Predictions of a model fitted to DFT for known or invented materials (not first-principles results).

Os in contact with GaN(000-1) / ML-r2SCAN with HSE06 band edges (remark: this method failed a lab check) / electron barrier: 1.23 eV
Co2Si in contact with AlN(0001) / ML-r2SCAN with HSE06 band edges (remark: this method failed a lab check) / electron barrier: 2.54 eV
RhSn2 in contact with GaN(0001) / ML-r2SCAN with HSE06 band edges (remark: this method failed a lab check) / electron barrier: 0.78 eV
TiZn2 in contact with AlN(000-1) / ML-r2SCAN with HSE06 band edges (remark: this method failed a lab check) / electron barrier: 2.56 eV
LaNi3 in contact with ZnS(001) / ML-r2SCAN with HSE06 band edges (remark: this method failed a lab check) / electron barrier: 0.73 eV
V3Pt in contact with AlGaN2(0001) / ML-r2SCAN with HSE06 band edges (remark: this method failed a lab check) / electron barrier: 0.91 eV
LaPt5 on GaP(110) / ML-r2SCAN with HSE06 band edges (remark: this method failed a lab check) / electron barrier: 1.34 eV
CoGa on Ge(110) / ML-r2SCAN with HSE06 band edges (remark: this method failed a lab check) / electron barrier: 0.53 eV
TiFe in contact with Ge(001) / ML-r2SCAN with HSE06 band edges (remark: this method failed a lab check) / electron barrier: 0.45 eV
Ti3Cu4 in contact with AlGaN2(10-10) / ML-r2SCAN with HSE06 band edges (remark: this method failed a lab check) / electron barrier: 1.34 eV
ScGe in contact with Ge(110) / ML-r2SCAN with HSE06 band edges (remark: this method failed a lab check) / electron barrier: 0.54 eV
Y5Si3 in contact with N-terminated diamond(111) / ML-r2SCAN with HSE06 band edges (remark: this method failed a lab check) / electron barrier: 1.23 eV